Machine-learning estimates, not calculations

formula & functional & remark & result \\
\hline
NbRh$_3$(100) (Pm$\bar{3}$m)/YScO$_3$(100) (Pnma) & ML-r²SCAN+rVV10 & this method failed a lab check: work of separation & ideal work of separation (W$_{sep}$) 2.1 J/m2 \\
P-31c Ti3O(10-11) on I4/mcm Fe2B(001) & ML-r²SCAN+rVV10 & - & ideal work of separation (W$_{sep}$) 4.58 J/m2 \\
NdCd(111) (Pm$\bar{3}$m)/BaMg$_2$Bi$_2$(0001) (P$\bar{3}$m1) & ML-r²SCAN+rVV10 & this method failed a lab check: work of separation & ideal work of separation (W$_{sep}$) 1.25 J/m2 \\
Hf$_3$Te$_2$(001) (I4/mmm)/W(100) (Pm$\bar{3}$n) & ML-r²SCAN+rVV10 & - & ideal work of separation (W$_{sep}$) 1.8 J/m2 \\
LaRu$_2$(100) (Fd$\bar{3}$m)/TaNi$_2$(110) (I4/mmm) & ML-r²SCAN+rVV10 & - & ideal work of separation (W$_{sep}$) 3.63 J/m2 \\
Ti$_2$GaN(0001) (P6$_3$/mmc)/Rh(111) (Fm$\bar{3}$m) & ML-r²SCAN+rVV10 & - & ideal work of separation (W$_{sep}$) 6.23 J/m2 \\
Pb(001)/β-YF3-structured YF$_3$(010) interface & ML-r²SCAN+rVV10 & this method failed a lab check: a work of adhesion's change between two substrates & separation work 0.27 J/m2 \\
Fm-3m Ag(100) on Fm-3m HfC(100) & ML-r²SCAN+rVV10 & - & ideal work of separation (W$_{sep}$) 1.66 J/m2 \\
Pm-3m ThTe(100) on P63/mmc Sr(0001) & ML-r²SCAN+rVV10 & - & ideal work of separation (W$_{sep}$) 1.52 J/m2 \\
WSe$_2$(0001) (P6$_3$/mmc)/Ba$_2$MgWO$_6$(111) (Fm$\bar{3}$m) & ML-r²SCAN+rVV10 & - & ideal work of separation (W$_{sep}$) 0.46 J/m2 \\
VB$_2$(10$\bar{1}$1) (P6/mmm)/Co$_2$FeAl(100) (Fm$\bar{3}$m) & ML-r²SCAN+rVV10 & - & ideal work of separation (W$_{sep}$) 4.24 J/m2 \\
PtO$_2$(010) (Pnnm)/GaBO$_3$(10$\bar{1}$1) (R$\bar{3}$c) & ML-r²SCAN+rVV10 & - & ideal work of separation (W$_{sep}$) 1.08 J/m2 \\
YSi$_2$(10$\bar{1}$0) (P6/mmm)/Cu(111) (Fm$\bar{3}$m) & ML-r²SCAN+rVV10 & - & ideal work of separation (W$_{sep}$) 2.49 J/m2 \\
BiOBr(001) (P4/nmm)/La$_2$SiO$_5$(10$\bar{1}$) (P2$_1$/c) & ML-r²SCAN+rVV10 & - & ideal work of separation (W$_{sep}$) 0.3 J/m2 \\
Fm-3m Au(111) on P21/m Ir4Si5(001) & ML-r²SCAN+rVV10 & - & ideal work of separation (W$_{sep}$) 2.39 J/m2 \\
Im-3m Nb(100) on Pm-3m MgAg(100) & ML-r²SCAN+rVV10 & - & ideal work of separation (W$_{sep}$) 3.37 J/m2 \\